Calculated results with some random noise added

[approximate HSE06] zinc-blende GaAs, N at a site normally held by As in the first coordination shell of one Zn atom in place of a host Ga atom: binding energy with the Fermi level at the valence band's top = 0.01 eV
[approximate HSE06] monoclinic HfO2 [P21/c], Zr_Hf-F_i complex (remark: the host may rearrange around Zr_Hf–F_i(0); Zr_Hf–F_i can rearrange into a lower defect): E(0/-1) − E_VBM = 1.44 eV